Machine-learning estimates, not calculations

## film of Ag (100) [Fm-3m] on Bi$_2$Te$_2$Se (0001) [R-3m]
ML-predicted r2SCAN+rVV10 results
remark: this method failed a lab check: work of separation
work of separation: 0.8 J/m²

## film of ScSi (010) [Cmcm] on Sr$_2$ZnN$_2$ (001) [I4/mmm]
ML-predicted r2SCAN+rVV10 results
remark: this method failed a lab check: work of separation
work of separation: 2.6 J/m²

## film of Pt (100) [Fm-3m] on MnF$_2$ (101) [P4$_2$/mnm]
ML-predicted r2SCAN+rVV10 results
remark: this method failed a lab check: work of separation
work of separation: 0.7 J/m²

## film of Ti$_3$SiC$_2$ (0001) [P6$_3$/mmc] on Ru (0001) [P6$_3$/mmc]
ML-predicted r2SCAN+rVV10 results
work of separation: 5.3 J/m²

## film of Ga$_2$O$_3$ (100) [C2/m] on Ba$_2$BiSbO$_6$ (01-12) [R-3]
ML-predicted r2SCAN+rVV10 results
work of separation: 1.1 J/m²

## film of LiRhO$_2$ (0001) [R-3m] on Lu$_2$WO$_6$ (001) [P2/c]
ML-predicted r2SCAN+rVV10 results
work of separation: 1.7 J/m²

## film of LiGa (111) [Fd-3m] on Y$_5$Ge$_3$ (0001) [P6$_3$/mcm]
ML-predicted r2SCAN+rVV10 results
work of separation: 1.5 J/m²

## film of TiIr$_3$ (111) [Pm-3m] on Ti$_3$AlC$_2$ (0001) [P6$_3$/mmc]
ML-predicted r2SCAN+rVV10 results
work of separation: 5.7 J/m²

## film of V (110) [Im-3m] on RbBr (100) [Fm-3m]
ML-predicted r2SCAN+rVV10 results
remark: this method failed a lab check: work of separation
work of separation: 0.4 J/m²

## film of Ta$_2$C (10-10) [P-3m1] on NiSb (0001) [P6$_3$/mmc]
ML-predicted r2SCAN+rVV10 results
work of separation: 4.7 J/m²

## Fm-3m K2SiF6(110) on F-43m AlP(100)
ML-predicted r2SCAN+rVV10 results
work of separation: 0.5 J/m²

## film of Ti$_4$O$_5$ (101) [I4/m] on Pt$_2$Si$_3$ (0001) [P6$_3$/mmc]
ML-predicted r2SCAN+rVV10 results
work of separation: 3.6 J/m²

## Fm-3m Ca(100) on Cmcm YSi(010)
ML-predicted r2SCAN+rVV10 results
work of separation: 1.1 J/m²

## C2/m As2Te3(100) on Fddd RuGa2(010)
ML-predicted r2SCAN+rVV10 results
work of separation: 1.1 J/m²

## film of In (101) on CuAl2-type Ni$_2$B (112)
ML-predicted r2SCAN+rVV10 results
remark: this method has passed no lab check, and failed one on pairs that react
work of separation: 2.6 J/m²

## film of LaZn (110) [Pm-3m] on SrN$_2$O$_6$ (100) [Pa-3]
ML-predicted r2SCAN+rVV10 results
remark: this method failed a lab check: work of separation
work of separation: 1 J/m²

## P63/mmc Ti2GaC(0001) on F-43m ZnSe(110)
ML-predicted r2SCAN+rVV10 results
remark: this method failed a lab check: work of separation
work of separation: 2.7 J/m²

## film of SrZnF$_4$ (001) [I4$_1$/a] on NaTmS$_2$ (10-14) [R-3m]
ML-predicted r2SCAN+rVV10 results
work of separation: 1.1 J/m²

## Pm-3m ZrRh3(110) on P-3m1 SiTe2(10-10)
ML-predicted r2SCAN+rVV10 results
work of separation: 3.3 J/m²

## I4/mmm MoSi2(101) on Pm-3m TmIn3(111)
ML-predicted r2SCAN+rVV10 results
work of separation: 2.2 J/m²

## film of B$_6$P (01-12) [R-3m] on BaZnO$_2$ (0001) [P3$_1$21]
ML-predicted r2SCAN+rVV10 results
work of separation: 1.7 J/m²

## P4/mmm Ca3BN3(110) on Pnma NdBO3(100)
ML-predicted r2SCAN+rVV10 results
work of separation: 1.4 J/m²

## P63/mmc Os(10-10) on P4/mmm MnPd(001)
ML-predicted r2SCAN+rVV10 results
work of separation: 4.9 J/m²

## film of AgMg (110) on O-terminated delafossite-type PtCoO$_2$ (0001)
ML-predicted r2SCAN+rVV10 results
remark: this method has passed no lab check, and failed one on pairs that react
work of separation: 3.9 J/m²

## I41/a CaZnF4(001) on Pca21 ZrO2(100)
ML-predicted r2SCAN+rVV10 results
work of separation: 2.2 J/m²

## P63/mmc CuAlO2(11-20) on P63/mmc K3P(0001)
ML-predicted r2SCAN+rVV10 results
work of separation: 0.6 J/m²

## film of AlTi$_4$N$_3$ (0001) [P6$_3$/mmc] on Rb$_2$S$_3$ (010) [Cmc2$_1$]
ML-predicted r2SCAN+rVV10 results
remark: this method failed a lab check: work of separation
work of separation: 3.5 J/m²

## film of ZrH$_2$ (112) [I4/mmm] on SiO$_2$ (001) [I-42d]
ML-predicted r2SCAN+rVV10 results
remark: this method failed a lab check: work of separation
work of separation: 2.3 J/m²

## film of RbLuS$_2$ (10-14) [R-3m] on RbLaO$_2$ (10-14) [R-3m]
ML-predicted r2SCAN+rVV10 results
work of separation: 0.6 J/m²

## P4/nmm LaCuOSe(102) on Fm-3m BaO(100)
ML-predicted r2SCAN+rVV10 results
work of separation: 0.9 J/m²

## I4/mmm ZrAl3(001) on Pmmn Cu3Al(021)
ML-predicted r2SCAN+rVV10 results
work of separation: 2.9 J/m²

## film of ScGe (010) [Cmcm] on MgTe (10-10) [P6$_3$mc]
ML-predicted r2SCAN+rVV10 results
remark: this method failed a lab check: work of separation
work of separation: 0.8 J/m²